Estimated by a model fitted to DFT

{"formula": "Fm-3m Ac(100) on P63/mmc Hf(0001)", "xc": "estimated r²SCAN+rVV10", "work of separation (WoS) [J/m²]": 2.31}
{"formula": "Fd-3m LaRh2 (100)/R3m MoS2 (0001) stack", "xc": "estimated r²SCAN+rVV10", "remark": "this method failed a lab check: work of separation", "work of separation (WoS) [J/m²]": 1.41}
{"formula": "Fm-3m Au(111) on Fd-3m LaRh2(111)", "xc": "estimated r²SCAN+rVV10", "work of separation (WoS) [J/m²]": 2.76}
{"formula": "P4/nmm HfSiS (001)/Pnma GeS (100) stack", "xc": "estimated r²SCAN+rVV10", "remark": "this method failed a lab check: work of separation", "work of separation (WoS) [J/m²]": 0.33}
{"formula": "Fm-3m CoSi2 (110)/I4_1/amd ZrSiO4 (100) stack", "xc": "estimated r²SCAN+rVV10", "remark": "this method failed a lab check: work of separation", "work of separation (WoS) [J/m²]": 1.03}
{"formula": "I4/mcm BaTe2(100) on R-3c MgCO3(10-14)", "xc": "estimated r²SCAN+rVV10", "work of separation (WoS) [J/m²]": 0.43}
{"formula": "P6_3/mmc TaS2 (0001)/P-3m1 CaI2 (0001) stack", "xc": "estimated r²SCAN+rVV10", "remark": "this method failed a lab check: work of separation", "work of separation (WoS) [J/m²]": 0.21}
{"formula": "P63/mmc Ti(10-11) on Pm-3m HoMg(110)", "xc": "estimated r²SCAN+rVV10", "work of separation (WoS) [J/m²]": 2.76}
{"formula": "Im-3m Na (110)/Fm-3m ErAs (100) stack", "xc": "estimated r²SCAN+rVV10", "work of separation (WoS) [J/m²]": 0.72}
{"formula": "Ce(111) on NiGe(111) (MnP structure)", "xc": "estimated r²SCAN+rVV10", "remark": "this method has passed no lab check, and failed one on pairs that react", "interfacial cleavage energy [J/m²]": 2.87}
{"formula": "NiAl (110)/rock salt-type CaO (110) interface", "xc": "estimated r²SCAN+rVV10", "remark": "this method failed a lab check: a work of adhesion's change between two substrates", "interfacial cleavage energy [J/m²]": 1.62}
{"formula": "Cmc2_1 Si2N2O (100)/P6_3/mmc K3P (0001) stack", "xc": "estimated r²SCAN+rVV10", "work of separation (WoS) [J/m²]": 1.55}